Machine-learning estimates, not calculations

- hafnia (HfO2) (space group Pca21), (In_Hf + B_Hf) complex: surrogate HSE06 hybrid DFT binding energy of the complex (positive if bound) for Fermi level at the conduction band minimum -0.07 eV
- 3C-silicon carbide, (In_C + As_C) complex: ML-estimated HSE06 hybrid DFT binding energy of the complex (positive if bound) for As_C^+1 + In_C^+1 -> (As_C–In_C)^+2 -0.17 eV